# Machine-learning estimates for known or invented materials (not simulated directly)

a-SiO<sub>2</sub>-ZnO-B<sub>2</sub>O<sub>3</sub> (35.5 mol% ZnO and 7.5 mol% B<sub>2</sub>O<sub>3</sub>, balance SiO<sub>2</sub>); ML-r²SCAN+rVV10 (remark: a learned potential made the glass); density: 3.00 g/cm³
a-Fe<sub>41</sub>B<sub>40</sub>Ta<sub>19</sub>; ML-r²SCAN (remark: a learned potential made the glass); density: 9.91 g/cm³
a-Ga<sub>2</sub>O<sub>3</sub>-TiO<sub>2</sub>-GeO<sub>2</sub> (35.1 mol% Ga<sub>2</sub>O<sub>3</sub> and 23 mol% GeO<sub>2</sub>, balance TiO<sub>2</sub>); ML-r²SCAN+rVV10 (remark: a learned potential made the glass); density: 4.55 g/cm³
a-Co<sub>60</sub>B<sub>33</sub>Ge<sub>7</sub>; ML-r²SCAN (remark: a learned potential made the glass); density: 7.93 g/cm³
amorphous Mo59Nb24B17 oxide; ML-r²SCAN+rVV10 (remark: a learned potential made the glass); density: 4.11 g/cm³
amorphous Nb<sub>2</sub>O<sub>5</sub>/B<sub>2</sub>O<sub>3</sub>-doped TeO<sub>2</sub> (19 mol% Nb<sub>2</sub>O<sub>5</sub> and 3.7 mol% B<sub>2</sub>O<sub>3</sub>); ML-r²SCAN+rVV10 (remark: a learned potential made the glass); density: 5.09 g/cm³
a-TiO<sub>2</sub>-GeO<sub>2</sub>-La<sub>2</sub>O<sub>3</sub> (28.7 mol% GeO<sub>2</sub> and 6.4 mol% La<sub>2</sub>O<sub>3</sub>, balance TiO<sub>2</sub>); ML-r²SCAN+rVV10 (remark: a learned potential made the glass); density: 4.36 g/cm³
a-Si<sub>0.8</sub>Zr<sub>0.2</sub>O<sub>x</sub>N<sub>y</sub> (N/(N+O) = 0.39); ML-r²SCAN+rVV10 (remark: a learned potential made the glass); density: 3.23 g/cm³